Neural-network predictions for real and hypothetical materials (not simulated directly)

[ML-r2SCAN] NaAsF4 (space group P21/c): bulk modulus B0 = 19.5 GPa
[ML-r2SCAN] Zr8Ga21Co28Cu4Ge3 (space group P1): bulk modulus B0 = 151 GPa